compound & symmetry & case & functional & remark & defect's deepest level, from the nearer band edge [eV] \\
\hline
Be$_{3}$Se$_{2}$S & Cmc2$_{1}$, No. 36 & substitutional arsenic on the selenium site & ML-r2SCAN+rVV10, against HSE06's band edges & - & 1.11 \\
AlBe$_{2}$CuTe$_{4}$ & I-42m, No. 121 & substitutional iridium on the aluminum site & ML-r2SCAN, against HSE06's band edges & - & 0.84 \\
Sb$_{8}$Se$_{9}$S$_{3}$ & P-1, No. 2 & substitutional nickel on the antimony site & ML-r2SCAN+rVV10, against HSE06's band edges & - & 0.483 \\
AlN & P6$_{3}$mc, No. 186 & substitutional tantalum on the aluminum site & ML-r2SCAN, against HSE06's band edges & - & 1.85 \\
SnGeO4 & Cmmm & Mg on Ge's site & ML-r2SCAN, against HSE06's band edges & - & 1.07 \\
NpSr$_{3}$O$_{6}$ & R-3, No. 148 & oxygen-on-neptunium antisite defect & ML-r2SCAN, against HSE06's band edges & - & 1.81 \\
Sn$_{2}$Ag$_{3}$Ge$_{3}$As$_{6}$ & I-43m, No. 217 & fluorine interstitial & ML-r2SCAN, against HSE06's band edges & - & 0.107 \\
AlYS$_{3}$ & Pnma, No. 62 & substitutional boron on the aluminum site & ML-r2SCAN, against HSE06's band edges & - & 0.62 \\
Sn$_{4}$Ti$_{3}$Ge$_{3}$O$_{20}$ & C2/c, No. 15 & oxygen vacancy & ML-r2SCAN, against HSE06's band edges & - & 1.17 \\
HfSr$_{2}$O$_{4}$ & P4$_{2}$/ncm, No. 138 & substitutional fluorine on the oxygen site & ML-r2SCAN, against HSE06's band edges & - & 0.73 \\
In2AlAs3 & I-4m2 & Ru on As's site & ML-r2SCAN+rVV10, against HSE06's band edges & - & 0.385 \\
SnAl$_{2}$O$_{5}$ & Cmcm, No. 63 & magnesium interstitial & ML-r2SCAN, against HSE06's band edges & - & 0.86 \\
BiTl$_{3}$I$_{6}$ & P2$_{1}$/c, No. 14 & hydrogen interstitial & ML-r2SCAN+rVV10, against HSE06's band edges & - & 1.24 \\
B$_{3}$BiO$_{6}$ & R-3, No. 148 & nitrogen interstitial & ML-r2SCAN, against HSE06's band edges & - & 2.19 \\
As$_{16}$Se$_{21}$S$_{3}$ & P-1, No. 2 & sodium interstitial & ML-r2SCAN+rVV10, against HSE06's band edges & - & 0.312 \\
WMg$_{3}$O$_{6}$ & R3, No. 146 & hydrogen interstitial & ML-r2SCAN, against HSE06's band edges & - & 0.99 \\
TeO$_{2}$ & P4$_{1}$2$_{1}$2, No. 92 & substitutional antimony on the tellurium site & ML-r2SCAN, against HSE06's band edges & - & 1.09 \\
VLaO$_{4}$ & I4$_{1}$/amd, No. 141 & substitutional phosphorus on the vanadium site & ML-r2SCAN, against HSE06's band edges & - & 0.84 \\
Sr4Ti3O10 & I4/mmm & Ir on Ti's site & ML-r2SCAN, against HSE06's band edges & - & 1.45 \\
Hf$_{3}$Ca$_{2}$O$_{8}$ & C2/m, No. 12 & hydrogen interstitial & ML-r2SCAN, against HSE06's band edges & - & 1.63 \\
RbTaI6 & R-3 & Mo on Ta's site & ML-r2SCAN+rVV10, against HSE06's band edges & - & 0.64 \\
BeSiN$_{2}$ & Pna2$_{1}$, No. 33 & potassium interstitial & ML-r2SCAN, against HSE06's band edges & - & 1.58 \\
MgTe & P6$_{3}$/mmc, No. 194 & substitutional copper on the magnesium site & ML-r2SCAN+rVV10, against HSE06's band edges & - & 0.49 \\
ZnI$_{2}$ & P-3m1, No. 164 & substitutional tellurium on the iodine site & ML-r2SCAN+rVV10, against HSE06's band edges & - & 1.11 \\
Al$_{2}$ZnGeN$_{4}$ & I-42m, No. 121 & substitutional cobalt on the germanium site & ML-r2SCAN, against HSE06's band edges & - & 1.99 \\
Sc2S3 & Fddd & P on S's site & ML-r2SCAN, against HSE06's band edges & - & 0.75 \\
GeSiS$_{4}$ & I-4, No. 82 & substitutional bismuth on the germanium site & ML-r2SCAN, against HSE06's band edges & - & 1.65 \\
AgMg2AlTe4 & I-42m & interstitial Cl & ML-r2SCAN+rVV10, against HSE06's band edges & - & 0.87 \\
Ag2CdSiTe4 & Pmn21 & Sr on Ag's site & ML-r2SCAN, against HSE06's band edges & - & 0.259 \\
GeN2 & Pa-3 & Zr on Ge's site & ML-r2SCAN, against HSE06's band edges & - & 0.74 \\
VErO$_{4}$ & P2/c, No. 13 & nickel interstitial & ML-r2SCAN, against HSE06's band edges & 4f levels left out & 1.70 \\